HfNiTe$_4$ (2L) was studied in ML-r2SCAN+rVV10 (remark: this method failed a lab check), where its energy per unit area required to separate the layers equals 0.371 J/m².

Within ML-r2SCAN+rVV10, MgPBr$_3$ (2L) (remark: this method failed a lab check) is found to have an energy per unit area required to separate the layers of 0.176 J/m².

NiTe (2L) was studied in ML-r2SCAN+rVV10 (remark: this method failed a lab check), where its energy per unit area required to separate the layers equals 0.607 J/m².

NbReSe$_4$ (2L) was studied in ML-r2SCAN+rVV10 (remark: this method failed a lab check), where its energy per unit area required to separate the layers equals 0.354 J/m².

Within ML-r2SCAN+rVV10, ZnNiBr$_4$ (2L) (remark: this method failed a lab check) is found to have an energy per unit area required to separate the layers of 0.213 J/m².

Within ML-r2SCAN+rVV10, bilayer TaCoTe3 (remark: this method failed a lab check) is found to have an energy per unit area required to separate the layers of 0.339 J/m².

Within ML-r2SCAN+rVV10, TaPt$_2$Br$_3$ (2L) (remark: this method failed a lab check) is found to have an energy per unit area required to separate the layers of 0.284 J/m².

Within ML-r2SCAN+rVV10, bilayer Bi3Te4 (remark: this method failed a lab check) is found to have an energy per unit area required to separate the layers of 0.332 J/m².